Estimated by a model fitted to DFT

compound & functional & remark & work of separation [J/m²] \\
\hline
tetragonal NbGa$_3$(101) on top of orthorhombic ZnO$_2$H$_2$(001) & ML-estimated r2SCAN+rVV10 & this method failed a lab check: work of separation & 1.35 \\
monoclinic Cu$_6$Sn$_5$(110) on top of tetragonal MnPd(001) & ML-estimated r2SCAN+rVV10 & - & 2.78 \\
C2/m TaSb2(10-1) on Fm-3m KF(100) & ML-estimated r2SCAN+rVV10 & this method failed a lab check: work of separation & 0.22 \\
AgMg(110) on NaF(110) (rock salt structure) & ML-estimated r2SCAN+rVV10 & this method failed a lab check: a work of adhesion's change between two substrates & 0.75 \\